{"compound": "glassy indium gallium tin zinc oxide (Ga/(In+Ga+Sn+Zn) = 0.27, Sn/(In+Ga+Sn+Zn) = 0.18, Zn/(In+Ga+Sn+Zn) = 0.15)", "method": "ML-r2SCAN with HSE06's shift", "remark": "a learned potential made the glass; this method failed a lab check", "predicted optical gap E_opt from Tauc extrapolation [eV]": 2.3}
{"compound": "Ta dissolved in Al at 400 K", "method": "ML-r2SCAN", "Gibbs free energy of grain boundary segregation [eV]": -0.3}